Rough figures, taken from calculations and perturbed at random.

System: the GaAs/Ge(001) heterojunction with Se replacing an interfacial Ge atom (1.55×10¹⁴ atoms/cm²); functional: approximate HSE06; energy of segregation from the germanium interior to the interface: -0.4 eV.
The approximate HSE06 value of the metastable (-2/-1) thermodynamic transition level below the conduction band edge for the Ta(Hf)–Y(Hf) pair in o-HfO2 (#29) is 0.5 eV.
The change in the band offsets of Al0.25Ga0.75As relative to GaAs obtained with approximate HSE06 for the B-on-Al or B-on-Ga substitutional defect at the interface of Al0.25Ga0.75As on (001) GaAs (1.56×10¹⁴ atoms/cm²) is about 0.0 eV.
Note that the approximate HSE06 E_bind (positive = bound) for p-type limit, EF = Ev for Ge on Al's site next to a vacancy of N in wurtzite AlN (P63mc) is -1.8 eV.
With the approximate r2SCAN functional, the metastable (-1/0) thermodynamic transition level above the valence band edge for the As(Si)–Si(C) pair in 4H-CSi (remark: As_Si–Si_C can rearrange into a lower defect) works out to about 3.2 eV.
Estimated CBM of WSe2 relative to CdCN2 for P63/mmc WSe2(0001) on R-3m CdCN2(01-12) (approximate r2SCAN+rVV10 with HSE06 band edges): about -1.47 eV.
Checked the approximate r2SCAN E_bind (positive = bound) for vanadium(Si)^{+1} + F(i)^{-1} -> (vanadium(Si)-F(i))^{0} for a complex of a substitutional vanadium impurity at the Si site and F in an interstitial position in 4H-CSi and got 1.0 eV.
The predicted E_bind (positive = bound) for neutral pair from neutral constituents for the Cl(Se)–Cl(Se) pair in zinc-blende SeZn (remark: the host may rearrange around Cl_Se–Cl_Se(0)), using approximate HSE06, is about 0.47 eV.
This section concerns the S(P)–V(In) pair in zinc-blende InP (remark: S_P–v_In can rearrange into a lower defect), whose (-2/-1) thermodynamic transition level above the valence band edge in approximate HSE06 is 0.56 eV.
For reference, the approximate r2SCAN (-1/+1) thermodynamic transition level above the valence band edge for the Ga(Al)–H(i) pair in theta-Al2O3 is 3.07 eV.
Modelling the Al(C)–Mg(C) pair in cubic C (#227) with approximate HSE06, one finds that the E_bind (positive = bound) for Al(C)^{-1} + Mg(C)^{+1} -> (Al(C)-Mg(C))^{0} is 3.93 eV.
Within the approximate r2SCAN+rVV10 with HSE06 band edges approximation, the CBM of ZrSSe relative to Mo0.5W0.5Se2 for the 2D heterostructure ZrSSe/MoxW1−xSe2 (x = 0.5) takes the value -1.3 eV.
The approximate PBE0 data give the (0/+1) thermodynamic transition level above the valence band edge for Si on Al's site next to a vacancy of Al in α-Al2O3 (R-3c) (remark: Si_Al–v_Al can rearrange into a lower defect) as about 1.4 eV.
Note that the approximate HSE06 change in the band offsets of In0.25Ga0.75N relative to GaN for the Al-on-Ga or Al-on-In substitutional defect at the interface of In0.25Ga0.75N on (0001) GaN (2.85×10¹⁴ atoms/cm²) is about 0.06 eV.
Going by approximate r2SCAN, the metastable (-2/-1) thermodynamic transition level above the valence band edge for the C(O)–C(Si) pair in quartz (O2Si) (#154) (remark: C_O–C_Si(-2) has rearranged away from the named sites) should be 5.7 eV.
In the approximate r2SCAN description of the F(O)–V(O) pair in rutile O2Ti (remark: sensitive to the host's soft mode; F_O–v_O(+3) may not be converged), the E_rel (lowest found at r = 3.96 Å, q = +3, zero at the nearest pair) is 0.73 eV.
The entry for GaN (000-1) covered by ScNi2 (remark: this method failed its lab check) records the approximate r2SCAN with HSE06 band edges hole injection barrier as about 1.8 eV.
We consider P63/mmc NiSb(0001) on P-3m1 La2O3(0001) (remark: this method failed a lab check: a barrier's change between two metals on one substrate), for which the approximate r2SCAN+rVV10 with HSE06 band edges electron injection barrier is about 1.55 eV.
